{"compound": "triclinic Re3Ti5Sr8O24", "space_group": "P1", "method": "ML-r2SCAN+U", "valence-band separation Ev1 − Ev2 within the VBM spin channel [eV]": 0.06}
{"compound": "rhombohedral PbMn4Fr2I6Br6", "space_group": "R-3m", "method": "ML-r2SCAN+U+rVV10", "valence-band separation Ev1 − Ev2 within the VBM spin channel [eV]": 0.05}